Wherever a method is named below, the value is a machine-learned estimate of what it would give, not a calculation or measurement. Some random noise has been added.

Using ML-estimated r2SCAN, we find that the bulk-to-interface segregation energy for an interstitial Pd atom placed at the Ni2In3-on-Si(001) interface (remark: an idealized interface) is -1.55 eV.
The value we adopt for the ML-estimated r2SCAN segregation energy per dopant atom of interstitial Cu at the buried interface of TaV2 (relaxed from COD 1527465)-covered Si(110) (remark: an idealized interface) is -2.4 eV.
For NiAl(110) bonded to WB(110) (α-MoB structure) with 2/3 ML of O in between (remark: not checked against measurements), ML-estimated r2SCAN gives the work of separation after relaxation as 0.01 J/m².
For a single Al atom replacing Ge next to substitutional B in Ge, the binding energy (energy released when two neutral defects form a neutral pair) expected from ML-estimated HSE06 is about 0.7 eV.
Note that the ML-estimated HSE06 defect-pair binding energy (all species neutral, positive for attraction) for Ge with interstitial Cr sitting right next to the Hf_i defect is 1.6 eV.
For one Ta atom in an interstitial position at the interface of MgIn on Si(001) (remark: an idealized interface), we find the ML-estimated r2SCAN minimum segregation energy (interface minus semiconductor interior, at the most favourable site) to be -1.4 eV.
Within the ML-estimated r2SCAN approximation, the segregation energy (best interface site versus semiconductor bulk, negative values favour pile-up) for a substitutional Zn atom at the boundary between Si(001) and a film of amorphous Sc0.9Hf0.1O1.55 (remark: an idealized interface; a learned potential made the glass) takes the value about 0.14 eV.
The best-site segregation energy for CoSi2 (fluorite type) on Si(110) with an interstitial Pd atom at the interface (remark: an idealized interface), according to ML-estimated r2SCAN, is -1.42 eV.
Here the defect binding energy (pair and separate parts all uncharged, positive means bound) for ZrO2 with interstitial Ru sitting right next to Pd at a site normally held by Zr is given by ML-estimated HSE06 as about 5.27 eV.
ML-estimated r2SCAN puts the solute segregation energy (energy with the dopant at its preferred interface site less that with it in the semiconductor) for one Mo atom in an interstitial position at the interface of Si(111) with an overlayer of VIr (relaxed from COD 2310206) (remark: an idealized interface) at -1.5 eV.
For reference, the ML-estimated r2SCAN relaxed work of separation (cost per unit area of detaching the film, with the impurity on the more favourable face) for an overlayer of Mo(110) on TaN-ended Ta2N(11-21) (ε-Fe2N structure) with a sheet density of 1.1e15 B atoms per cm² at the buried interface (remark: not checked against measurements) is about 4.55 J/m².
For a complex of one Zr atom in an interstitial position and the B_i defect at nearest-neighbour separation in silicon, the binding energy (drop in energy from two distant neutral defects to one neutral pair) expected from ML-estimated HSE06 is 1.98 eV.
Question: For Al-ended 211 MAX-type Nb2AlC(0001) coated with Bi(0001), with H at a dose of 2.4e14 cm^-2 at the boundary (remark: not checked against measurements), what is the interfacial work of separation (both surfaces relaxed, impurity retained by the one that binds it more strongly) in ML-estimated r2SCAN? Answer: 0.66 J/m2.
ML-estimated HSE06 puts the pair binding energy (neutral charge states, negative if unbound) for a defect pair in 4H-SiC with F substituting for C next to an extra Ta atom between lattice sites at 3.8 eV.
Question: For SiGe, ordered as zinc blende (the real alloy is random) containing a vacancy on the Si sublattice and the Ru-on-Si substitution as nearest neighbours, what is the neutral-pair binding energy in ML-estimated HSE06? Answer: about 0.6 eV.
With the ML-estimated r2SCAN+rVV10 functional, the work of separation for a film of Nb(110) on B-type pentoxide-type Nb2O5(111) with an amount of S equivalent to 3/4 ML at the interface (remark: this method failed a lab check: a work of adhesion's change between two substrates) works out to about 0.30 J/m².
